Calculated results with some random noise added

monoclinic hafnium oxide, niobium incorporated on the hafnium sublattice neighboring silicon incorporated on the hafnium sublattice (Nb_Hf–Si_Hf) | approximate HSE06 | E_bind for (Nb_Hf-Si_Hf)[2+] from Nb_Hf[+] + Si_Hf[+] (positive = bound): 0.02 eV
4H-silicon carbide, phosphorus incorporated on the carbon sublattice neighboring a silicon monovacancy (P_C–V_Si) | approximate HSE06 (remark: P_C–v_Si can rearrange into a lower defect; v_Si(-4) may not be converged; v_Si can rearrange into a lower defect) | E_bind for (P_C-V_Si)[3-] from P_C[+] + V_Si[4-] (positive = bound): 3.95 eV
α-Al2O3 [R-3c], C on Al's site next to C on O's site | approximate HSE06 (remark: a level of C_Al–C_O may be missing) | E_bind for (C_Al-C_O)[-] from C_Al[0] + C_O[-] (positive = bound): 5.75 eV